ML-r²SCAN+rVV10 predicts that the (201) surface of Co2O3 [C2/m] has an ionisation energy of 6.06 eV.

ML-r²SCAN gives a Hf2Na5F13(20-1) slab [C2/m, No. 12] an ionisation energy of 8.59 eV.

ML-r²SCAN gives a ZrO5Mo(121) slab [Pnma, No. 62] an ionisation energy of 7.89 eV.

ML-r²SCAN predicts that the (130) surface of BaScCuS3 [Cmcm] has an ionisation energy of 4.00 eV.

ML-r²SCAN predicts that the (01-13) surface of Mg2ZnSbAs [P3m1] has an ionisation energy of 4.24 eV.

ML-r²SCAN predicts that a MoWBa2O8(130) slab [I-4, No. 82] has an ionisation energy of 6.82 eV.

ML-r²SCAN predicts that an Al6B5O15F3(10-10) slab [P6_3/m, No. 176] has an ionisation energy of 7.71 eV.

ML-r²SCAN gives a Mn3Cu2Te4(011) slab [Pbcn, No. 60] an ionisation energy of 5.00 eV.

ML-r²SCAN+rVV10 gives a La8Te8I7Br(110) slab [P4/mmm, No. 123] an ionisation energy of 5.24 eV.

ML-r²SCAN+rVV10 predicts that a GeSi3C4(10-10) slab [P3m1, No. 156] has an ionisation energy of 5.36 eV.

ML-r²SCAN+rVV10 predicts that a HfGe2Se4(001) slab [P2_1/m, No. 11] has an ionisation energy of 5.29 eV.

ML-r²SCAN gives a LaSrGeH6Te(110) slab [P2/m, No. 10] an ionisation energy of 4.70 eV.

ML-r²SCAN predicts that a C17H14O4(001) slab [P-1, No. 2] has an ionisation energy of 5.25 eV.

ML-r²SCAN+rVV10 gives the (11-1) surface of Cd7Ga7Ag4Sb7Te8Se2 [P1] an ionisation energy of 5.15 eV.

ML-r²SCAN gives a Nb6Dy2Li2O19(041) slab [Cmcm, No. 63] (remark: 4f levels left out) an ionisation energy of 6.90 eV.

ML-r²SCAN predicts that a LiLu2S5B(201) slab [Pbam, No. 55] has an ionisation energy of 5.81 eV.

ML-r²SCAN gives an IrHo6Na7S14(3-1-24) slab [R-3, No. 148] (remark: 4f levels left out) an ionisation energy of 4.55 eV.

ML-r²SCAN gives a Ru4Nd2O11(11-1) slab [C2/c, No. 15] (remark: 4f levels left out) an ionisation energy of 4.87 eV.

ML-r²SCAN+rVV10 gives the (11-20) surface of ZnTiO3 [R-3] an ionisation energy of 7.31 eV.

ML-r²SCAN gives a ZnCN2(01-18) slab [R-3m, No. 166] an ionisation energy of 5.44 eV.

ML-r²SCAN+rVV10 gives a C16H24CoN2O14S2(001) slab [P-1, No. 2] an ionisation energy of 5.22 eV.

ML-r²SCAN+U predicts that a Te2SeO7(011) slab [Pmn2_1, No. 31] has an ionisation energy of 7.80 eV.

ML-r²SCAN predicts that the (100) surface of Sr3SnO5 [P4/ncc] has an ionisation energy of 3.74 eV.

ML-r²SCAN predicts that a Tl2Li3N3(10-10) slab [P6_3mc, No. 186] has an ionisation energy of 4.09 eV.